Estimates, from a fitted model

Columns: ML-estimated bandgap [eV]; ML-estimated fusion temperature [K]; ML-estimated heat of formation [eV/atom]
Cu₁.₉₆Zn₀.₉₉Ge₀.₀₅₆P₀.₂₂₄Si₀.₇₄Se₄, 1.95, 1200, -0.48
Rb₂Ta₀.₀₂V₀.₉₈AgS₄, 1.83, 980, -1.01
Sn₂WO₆, 2.28, 1300, -1.91
Eu₁.₇Zn₀.₃SiS₄, 2.32, 1500, -1.73
Sb₂S₂.₉Se₀.₁, 1.64, 800, -0.28
KBiTeAs₂S₄, 1.21, 800, -0.44
Gd₃Zn₆As₇, 0.58, 1500, -0.77
SnS₀.₇₄Se₀.₂₆, 1.02, 1100, -0.51
TiO1.86N0.14 (P42/mnm), 2.71, 1900, -3.11
Cs₂RbCoF₆, 3.45, 950, -2.76
SrIrTeO₆, 1.12, 1500, -1.65
La0.9Eu0.1MgB5O10, 5.82, 1500, -3.02
Li₂Ca₃Si₃O₁₀, 7.23, 1600, -3.21
Ca0.9Sr0.1Ta4O11, 4.51, 1900, -3.21
CuInS0.77Te1.23, 1.05, 1100, -0.42
Tb₄Zr(SeO)₄, 1.20, 2000, -3.00
Ag2SiSe0.57S2.43, 2.45, 1000, -0.47
KEuSiTe₄, 1.21, 990, -0.98
Na₂Eu₀.₀₃Zn₀.₉₇Ge₂Se₆, 2.35, 860, -0.72
Cs₂GeSe₃, 2.35, 900, -1.07
AsAg(IO4)2, 3.16, 700, -0.57
ZrAs₂PbS₆, 1.64, 1000, -0.71
In₂Al₃N₅, 3.23, 2100, -0.98
Ga₁.₈₄Ge₀.₁₆S₃, 3.04, 1300, -0.94
HoHCrO₅, 2.51, 1200, -2.34
Sr₀.₂Ca₀.₈NiP₂O₇, 4.76, 1500, -2.60
Cd₀.₂₁Hg₀.₇₉Se, 0.49, 1100, -0.31
CoNi₀.₄Cu₀.₆O₂.₅, 0.95, 1500, -1.19
LaMn₀.₈₄Ga₀.₁₆O₃, 1.30, 2000, -2.98
Zn0.01Eu2.99Sb4S9, 1.26, 1100, -1.12
CuGa0.68Al0.32O2, 2.66, 1700, -1.84
GaN0.97As0.03, 2.94, 2200, -0.70